A fitted model's guesses for possibly hypothetical materials

Within ML-HSE06, tetragonal Sr4SbAsO in I4mm, #107 is found to have a predicted smallest direct gap including spin–orbit coupling (SOC) of 1.61 eV.
Within ML-r2SCAN+rVV10, rhombohedral sodium thallium gallium chloride (NaTlGa2Cl8) in R-3, #148 is found to have a predicted smallest direct gap including spin–orbit coupling (SOC) of 4.95 eV.
rhombohedral TlAg2SbCl6 in R3, #146 was studied in ML-HSE06, where its predicted smallest direct gap including spin–orbit coupling (SOC) equals 3.63 eV.
Within ML-r2SCAN+rVV10, monoclinic cesium thallium beryllium iodide (CsTlBeI4) in P21/m, #11 is found to have a predicted smallest direct gap including spin–orbit coupling (SOC) of 3.27 eV.
tetragonal calcium gold fluoride (CaAu2F8) in I-4, #82 was studied in ML-HSE06, where its predicted smallest direct gap including spin–orbit coupling (SOC) equals 4.51 eV.
orthorhombic Bi6O7Cl3F in Pnma, #62 was studied in ML-r2SCAN, where its predicted smallest direct gap including spin–orbit coupling (SOC) equals 2.91 eV.
monoclinic Sr2YAsO6 in P21/c, #14 was studied in ML-r2SCAN, where its predicted smallest direct gap including spin–orbit coupling (SOC) equals 4.66 eV.
Within ML-GW (G0W0 from r2SCAN), perovskite RbCaH3 is found to have a predicted smallest direct gap including spin–orbit coupling (SOC) of 5.99 eV.